A fitted model's guesses for real and hypothetical materials

Task: estimate the ML-r2SCAN meta-GGA result for hexagonal Zr-V-Ir compound Zr3V2Ir3 (P63/mcm, hexagonal).
Answer: product of bulk resistivity and mean free path (ρ_0λ) along the optimal axis 14.9 ×10⁻¹⁶ Ω m²

Q: What does ML-r2SCAN meta-GGA give for cubic Hf-Zr-Pb compound HfZr2Pb9 (Fd-3m, cubic)?
A: The reflectance at 550 nm is 64.6 %.

Q: What does ML-r²SCAN+rVV10 give for Si (100) covered by Cu2MgSiS4 (010)?
A: The shortest interatomic distance across the interface is 2.23 Å.

Task: estimate the ML-r²SCAN+rVV10 result for TaON (100) covered by SiSe2 (010).
Answer: dipole potential step across the interface -0.52 eV

Q: What does ML-r²SCAN+rVV10 give for orthorhombic Y2GeSb (Pnc2, orthorhombic)?
A: The plasmonic figure of merit −ε′/ε″ at 633 nm is 0.01.

Task: estimate the ML-r2SCAN meta-GGA result for tetragonal Pa-In-Pd compound PaIn2Pd9 (P4/mmm, tetragonal).
Answer: ε_2 at 5 eV excluding the intraband (Drude) term 7.03

Task: estimate the ML-r²SCAN+rVV10 result for Bi2Te2S (0001) covered by GdGaO3 (110).
Answer: shortest interatomic distance across the interface 3.01 Å

Task: estimate the ML-r2SCAN meta-GGA result for tetragonal V-Mn-Cr compound VMn2Cr3 (P4/mmm, tetragonal).
Answer: bulk modulus 91 GPa